1. amorphous As47Sb20Se33: ML-r²SCAN+rVV10 (remark: a learned potential made the glass) E_form 0.01 eV atom⁻¹
2. melt-quenched amorphous In–Ge (84 at.% In and 16 at.% Ge): ML-r²SCAN+rVV10 (remark: a learned potential made the glass) E_form 0.06 eV atom⁻¹
3. amorphous Co80Ta9Nb11: ML-r²SCAN (remark: a learned potential made the glass) E_form 0.08 eV atom⁻¹
4. glassy Ge–As–Se (27 at.% Ge, 24 at.% As and 49 at.% Se): ML-r²SCAN+rVV10 (remark: a learned potential made the glass) E_form -0.10 eV atom⁻¹
5. amorphous B60C27Si9H4 at 2.296 g/cm³: ML-r²SCAN+rVV10 (remark: a learned potential made the glass) E_form 0.27 eV atom⁻¹
6. glassy Zr-Mg-Sr-O-N (cation ratio Zr:Mg:Sr = 80:12:8, N/(N+O) = 0.32): ML-r²SCAN+rVV10 (remark: a learned potential made the glass) E_form -2.90 eV atom⁻¹
7. glassy Na–Co–Si–B (28 at.% Na, 26 at.% Co, 14 at.% Si and 32 at.% B): ML-r²SCAN (remark: a learned potential made the glass) E_form -0.03 eV atom⁻¹
8. glassy TaZrAlNbOx (Ta:Zr:Al:Nb = 56:28:13:3): ML-r²SCAN+rVV10 (remark: a learned potential made the glass) E_form -3.21 eV atom⁻¹
9. glassy TiLiOx (Ti:Li = 86:14): ML-r²SCAN+rVV10 (remark: a learned potential made the glass) E_form -3.23 eV atom⁻¹
10. amorphous Ga35Sn29In26Zn10 oxide: ML-r²SCAN+rVV10 (remark: a learned potential made the glass) E_form -1.83 eV atom⁻¹
11. glassy AlHfOx (Al:Hf = 73:27): ML-r²SCAN+rVV10 (remark: a learned potential made the glass) E_form -3.38 eV atom⁻¹
12. glassy Ga–Sb–Se–S (10 at.% Ga, 16 at.% Sb, 44 at.% Se and 30 at.% S): ML-r²SCAN+rVV10 (remark: a learned potential made the glass) E_form -0.18 eV atom⁻¹
13. glassy aluminum lutetium yttrium oxide (Lu/(Al+Lu+Y) = 0.31, Y/(Al+Lu+Y) = 0.09): ML-r²SCAN+rVV10 (remark: a learned potential made the glass) E_form -3.46 eV atom⁻¹
14. glassy ZrLaAlOx (Zr:La:Al = 66:19:15): ML-r²SCAN+rVV10 (remark: a learned potential made the glass) E_form -3.65 eV atom⁻¹
15. glassy BiTiOx (Bi:Ti = 64:36): ML-r²SCAN+rVV10 (remark: a learned potential made the glass) E_form -2.14 eV atom⁻¹
16. glassy MgGaOx (Mg:Ga = 64:36): ML-r²SCAN+rVV10 (remark: a learned potential made the glass) E_form -2.52 eV atom⁻¹
17. glassy B-Ba-Y-O-N (cation ratio B:Ba:Y = 49:41:10, N/(N+O) = 0.5): ML-r²SCAN+rVV10 (remark: a learned potential made the glass) E_form -2.15 eV atom⁻¹
18. amorphous Zn35La32Ge21Ga12 oxide: ML-r²SCAN+rVV10 (remark: a learned potential made the glass) E_form -2.43 eV atom⁻¹
19. amorphous Hf64Fe28Ge8 oxide: ML-r²SCAN+rVV10 (remark: a learned potential made the glass) E_form -3.19 eV atom⁻¹
20. glassy SiAlTaOx (Si:Al:Ta = 45:37:18): ML-r²SCAN+rVV10 (remark: a learned potential made the glass) E_form -3.02 eV atom⁻¹
21. glassy Al–Ge–As–Se (16 at.% Al, 12 at.% Ge, 18 at.% As and 54 at.% Se): ML-r²SCAN+rVV10 (remark: a learned potential made the glass) E_form -0.40 eV atom⁻¹
22. glassy TiZnTaOx (Ti:Zn:Ta = 74:19:7): ML-r²SCAN+rVV10 (remark: a learned potential made the glass) E_form -3.05 eV atom⁻¹
23. melt-quenched amorphous Mg–Ca (66 at.% Mg and 34 at.% Ca): ML-r²SCAN (remark: a learned potential made the glass) E_form 0.00 eV atom⁻¹
24. amorphous In64Hf31Ga5 oxide: ML-r²SCAN+rVV10 (remark: a learned potential made the glass) E_form -2.45 eV atom⁻¹
25. amorphous H48La43Mo9 at 1.973 g/cm³: ML-r²SCAN+rVV10 (remark: a learned potential made the glass) E_form -0.46 eV atom⁻¹
26. glassy Ag–As–Se (4 at.% Ag, 33 at.% As and 63 at.% Se): ML-r²SCAN+rVV10 (remark: a learned potential made the glass) E_form -0.02 eV atom⁻¹
27. amorphous La34Hf31Al28Ta7 oxide: ML-r²SCAN+rVV10 (remark: a learned potential made the glass) E_form -3.58 eV atom⁻¹
28. glassy HfTaBiOx (Hf:Ta:Bi = 43:41:16): ML-r²SCAN+rVV10 (remark: a learned potential made the glass) E_form -3.13 eV atom⁻¹
29. glassy Al-Si-O-N (cation ratio Al:Si = 79:21, N/(N+O) = 0.28): ML-r²SCAN+rVV10 (remark: a learned potential made the glass) E_form -2.59 eV atom⁻¹
30. glassy Ge–Si–Te–Se (3 at.% Ge, 8 at.% Si, 15 at.% Te and 74 at.% Se): ML-r²SCAN+rVV10 (remark: a learned potential made the glass) E_form -0.04 eV atom⁻¹
31. amorphous Sb43Ge5Te52: ML-r²SCAN+rVV10 (remark: a learned potential made the glass) E_form 0.04 eV atom⁻¹
32. glassy Ga–As–Te–Se (15 at.% Ga, 14 at.% As, 49 at.% Te and 22 at.% Se): ML-r²SCAN+rVV10 (remark: a learned potential made the glass) E_form -0.12 eV atom⁻¹